Learned estimates of DFT results for known or invented materials:

When Ga0.5Si0.5O1.07P0.46 deposited on GaN is calculated with ML-r2SCAN with hybrid band edges (remark: a learned potential made the glass; this method failed a lab check), the conduction band offset E_c(insulator) − E_c(semiconductor) is 2.18 eV.

We ran ML-r2SCAN with hybrid band edges on MgxBa1−xTe (x = 0.8) deposited on Ge (remark: a learned potential made the glass; this method failed a lab check) and found that its conduction band offset E_c(insulator) − E_c(semiconductor) is 2.06 eV.